Surrogate-model predictions

According to ML-estimated HSE06, a complex of a C_O substitution and a Mo_Ga substitution in β-Ga2O3 has a fixed-charge binding energy for C_O(+2) + Mo_Ga(+1) → C_O–Mo_Ga(+3) of -0.03 eV.
According to surrogate HSE06, germanium in place of one oxygen atom next to a S_O substitution in α-quartz GeO2 [P3121] (remark: shallow levels aren't counted) has a +2/+1 charge-state transition energy above the VBM of 2.51 eV.
According to estimated HSE06, the P_S-Y_W complex in 2H-WS2 [P63/mmc] has a binding energy associated with P_S(-1) + Y_W(-2) → P_S–Y_W(-3) of -1.12 eV.
At the surrogate HSE06 level, a complex of Se replacing a C atom and a Si vacancy in 4H-SiC [P63mc] shows a reaction energy gain for Se_C(+2) + v_Si(-2) → Se_C–v_Si(0) of 4.93 eV.
At the surrogate HSE06 level, Sb on the Zr sublattice next to Fe on the Zr sublattice in HfZrO4 [Pc] (an ordered alloy) (remark: shallow levels aren't counted) shows a (-3/-4) level measured from the valence band maximum of 5.35 eV.
At the surrogate HSE06 level, tantalum in place of one aluminum atom beside substitutional beryllium on the aluminum sublattice in α-Al2O3 shows a binding energy of the pair in charge state +3 of -0.26 eV.
At the ML-predicted HSE06 level, C on the Mg sublattice and the V_Mg defect on neighbouring sites in rock-salt MgO shows a fixed-charge binding energy (q = -2) of 0.9 eV.
According to ML-predicted HSE06, the Lu_Hf-Ta_Hf pair in HfO2 [Pca21] has a charge-conserving binding energy for Lu_Hf(-1) + Ta_Hf(-1) → Lu_Hf–Ta_Hf(-2) of -0.09 eV.
According to surrogate HSE06, vacancy-mediated Br diffusion in C [Fd-3m] (diamond-cubic, on C's site, paired with a vacancy of C, charge +1) has an energy barrier for diffusion (excluding formation) of 9.41 eV.
At the estimated HSE06 level, interstitial iron beside nitrogen on the silicon site in diamond cubic Si shows a binding energy (attraction positive) for N_Si(0) + Fe_i(0) → N_Si–Fe_i(0) of 1.31 eV.
At the ML-estimated HSE06 level, Si on Ga's site next to a vacancy of N in hexagonal GaN shows a binding energy (positive if they attract) (Si_Ga(+1) + v_N(0) → Si_Ga–v_N(+1)) of -0.27 eV.
According to estimated r2SCAN, Bi atom at an interstitial site in charge state +5 in TiO2 (rutile) has a hopping barrier for long-range diffusion of 1.8 eV.
According to ML-HSE06, Li on the Si sublattice immediately neighbouring the Al_Si substitutional defect in β-Si3N4 has a binding energy for all-neutral constituents of 0.72 eV.
At the ML-HSE06 level, the nearest-neighbour pair of W at a site normally held by Al and a single Be atom replacing Al in wurtzite AlN shows a stabilization energy of the pair in Be_Al(-1) + W_Al(0) → Be_Al–W_Al(-1) of 0.16 eV.
At the surrogate HSE06 level, a nearest-neighbor pair of a missing O atom and Fe on the Zn site in crystalline InGaZnO4, with Ga and Zn ordered in rows shows a binding energy with the Fermi level at the valence band's top of -0.81 eV.
At the ML-HSE06 level, the Mg_In-V_In complex in CuAu-type InGaAs2 (an ordered alloy) shows a binding energy with pair and constituents neutral of 0.66 eV.
At the ML-predicted HSE06 level, a nearest-neighbor pair of a Sc_Si substitution and fluorine substituting for oxygen in alpha-quartz SiO2 [P3221] (remark: shallow levels aren't counted) shows a transition level above valence band (+1/0) of 0.47 eV.
At the ML-estimated HSE06 level, the interstitial B atom, q = -1 in YF3 [Pnma] (orthorhombic) shows a migration barrier of 1.11 eV.
At the ML-r2SCAN level, vacancy-assisted Na on In sites (with V_In) [-5] in zinc-blende InP shows an activation energy for migration of 1.72 eV.
At the ML-HSE06 level, substitutional tellurium on the selenium sublattice beside antimony replacing a tungsten atom in bulk 2H-WSe2 shows a binding energy of the neutral pair of -0.1 eV.
At the ML-predicted HSE06 level, interstitial Sn atoms [+2] in Cu2O (cuprite) shows a rate-limiting migration barrier of 0.7 eV.
According to ML-HSE06, Ag on Zr's site next to Mg on Zr's site in monoclinic ZrO2 (remark: shallow levels aren't counted) has a thermodynamic -3/-4 level above the valence band of 2.34 eV.